Machine-learning estimates, not calculations

[ML-estimated r2SCAN] WSe2 (space group P63/mmc), interstitial Be atom [+2], bulk 2H: activation energy for migration = 0.74 eV
[surrogate HSE06] BN (space group F-43m), Cd_int [+1], zinc-blende: migration barrier = 1.14 eV